Formula & Symmetry & Method & Average imaginary part of the interband relative permittivity (800–2500 nm) \\
\hline
cubic LaCu$_{2}$ & Fd$\bar{3}$m & ML-r2SCAN meta-GGA & 48.2 \\
Zn3In7Hf2 & Imm2 & ML-r2SCAN meta-GGA & 64.3 \\
cubic CaNi$_{2}$Al & Fm$\bar{3}$m & ML-r2SCAN meta-GGA & 20.4 \\
monoclinic CaGa$_{5}$Si$_{3}$ & Pm & ML-r2SCAN meta-GGA & 31.8 \\
orthorhombic YZr$_{4}$Al & Cmmm & ML-r2SCAN meta-GGA & 47.4 \\
tetragonal Sr$_{3}$Sc$_{20}$Al$_{9}$In$_{6}$ & P4$_{2}$/mmc & ML-r2SCAN meta-GGA & 37.5 \\
orthorhombic Cu$_{2}$NiPt & Pmmm & ML-r2SCAN meta-GGA & 42.3 \\
tetragonal La$_{4}$CuAl$_{3}$ & P4/mmm & ML-r2SCAN meta-GGA & 36.1 \\
Lu2SiSe & P4mm & ML-r2SCAN+rVV10 & 14.7 \\
trigonal Y$_{9}$Al$_{10}$HgAu$_{3}$ & P$\bar{3}$m1 & ML-r2SCAN meta-GGA & 37.3 \\
cubic ScMo$_{2}$Al & F$\bar{4}$3m & ML-r2SCAN meta-GGA & 54.9 \\
rhombohedral PrTi$_{6}$Se$_{8}$ & R$\bar{3}$ & ML-r2SCAN meta-GGA & 17.2 \\